## Co$_2$F$_6$Sn (space group P4$_2$/mnm), (110) surface plane
ML-r2SCAN results
valence band maximum below the vacuum level: 5.48 eV

## ZrGa$_2$/Ge(001) Schottky junction
ML-r2SCAN results
interface energy: 0.77 J m-2

## Na3NbTe2Se2 (space group Cmm2)
ML-r2SCAN and r2SCAN+rVV10 results
static relative permittivity: 6.7

## IrMnPbRhScTi$_3$ (space group F$\bar{4}$3m), (110) surface plane
ML-r2SCAN results
surface energy: 1.66 J m-2

## MgBeTe2 (space group I-42d)
ML-r2SCAN results
ion-clamped dielectric constant: 5.99

## Al$_3$Ca$_3$Ir$_2$Ni (space group Pm)
ML-r2SCAN results
incompressibility: 77 GPa

## O$_{16}$PdPo$_7$ (space group P1), (001) surface plane
ML-r2SCAN+rVV10 results
valence band maximum below the vacuum level: 5.73 eV

## TiPt3Zn2 (space group P4/mmm), (001) surface
ML-r2SCAN results
E$_{vac}$ − E$_F$: 4.12 eV

## monolayer PdS2 on Cu(111)
ML-r2SCAN+rVV10 with HSE06 band edges results
remark: this method failed a lab check
electron injection barrier: 0.58 eV

## Na4CaBi2 (space group R-3m), (10-11) surface
ML-r2SCAN+rVV10 results
surface energy: 0.43 J m-2

## amorphous Al85B15 oxide
ML-r2SCAN with HSE06's shift results
remark: a learned potential made the glass; this method failed a lab check
estimated band gap energy by the Tauc method: 5.83 eV

## Y8NbZn2IrRu3Pt (space group R3m)
ML-r2SCAN results
plasma frequency: 2.83 eV